Surrogate-model predictions for known or invented materials (not calculations).

| Crystal | Space group | System | Theory | Result |
|---|---|---|---|---|
| tetragonal Al₄GeSiTe₂ | I4̄2m, #121 | - | ML-r2SCAN+rVV10 | K0 59 GPa |
| AgB2SbTe2 | I-4m2 | (001) surface, from the bulk band edges | ML-HSE06 | VBM depth below vacuum 4.21 eV |